Task: estimate the ML-r²SCAN result for IrTe2 in contact with ZnS(110).
Answer: γ_int 0.95 J/m2

Task: estimate the ML-r²SCAN+rVV10 with HSE06 band edges result for W(110) on a NaF(001) substrate.
Answer: n-type Schottky barrier height 3.42 eV

Q: What does ML-r²SCAN, quasi-harmonic to first order give for Sr6Pr4Sc2O15 [I4/mmm]?
A: The αV/3 at room temperature (r2SCAN) is 10.9 ppm/°C.

Task: estimate the ML-HSE06 result for tetragonal Al2Dy2SrO7 [I4/mmm].
Answer: high-frequency relative permittivity 3.70

Task: estimate the ML-r²SCAN result for Au with Mn in solid solution (750 K).
Answer: ΔG_seg (bulk → GB) -0.05 eV

Task: estimate the ML-r²SCAN with HSE06 band edges result for V_S in orthorhombic MoHfCuS4 [Imma] (at the allowed chemical potentials that minimize its formation energy) (remark: further charges may be stable).
Answer: formation energy with the Fermi level at midgap 1.78 eV

Task: estimate the ML-r²SCAN+U+rVV10 result for triclinic Ni5Na4O10 [P-1].
Answer: formation energy per atom -1.27 eV per atom

Task: estimate the ML-HSE06 + SOC result for the junction between InxAl1−xAs (x = 0.5) and AlxGa1−xSb (x = 0.5) on GaSb(001) (remark: this method failed a lab check).
Answer: barrier height for electrons going from In0.5Al0.5As to Al0.5Ga0.5Sb 0.73 eV